Estimates, from a fitted model

# ML-estimated thermal expansion coefficient [10⁻⁶ K⁻¹]; ML-estimated total thermal conductivity [W/(m K)]; ML-estimated Young's modulus E [GPa]
ScEu₂Te₇: 15.8 6.9 52
Sr₃N₂: 15.6 2.41 69
Ce₄Br₂N₅: 12.1 5.7 120
TcPbCl6: 22.7 0.74 25
Ti0.89Zr0.11C: 8.1 34.2 440
BaCsBr₃ (space group Pnma, orthorhombic): 38.9 0.53 20
CePNiO: 12.8 3.49 150
Li4Si23: 6.4 10.7 140
AsCu: 16.1 21.6 76
Na₀.₉₈Fe₀.₈Co₀.₂O₂: 10.9 5.0 110
CuDy₂SrS₅: 12.7 1.34 90
RhSn₄: 14.9 16.7 100
Na₀.₉₄Ti₀.₇Ni₀.₃O₂: 14.4 2.29 170
Ga₅AgSe₈: 9.2 1.64 56
NBr: 41.5 2.03 11
Ti₂AlC₀.₁₄N₀.₈₆: 8.6 27.8 280
Cs2Y2Cr4PbSe17: 15.8 0.79 37
K0.1Li0.9F: 33.7 5.2 90
Mn₀.₄₄Cu₀.₅₆O: 8.7 4.74 110
TiO₀.₇₆S₁.₂₄: 14.3 4.69 90
Sr₀.₇₄Ca₀.₂₆GeO₃: 9.8 2.01 120
BaGd₁.₉₇Eu₀.₀₃O₄: 11.6 1.59 140
Eu₂Ge₂O₇: 5.8 4.37 140
W₁₆PrO₄₄: 3.7 5.0 150